Values estimated by a neural network for possibly hypothetical materials

ML-r²SCAN+rVV10 gives LiFr2NbS4 in Fddd, orthorhombic a hole mass of 2.5 m_e.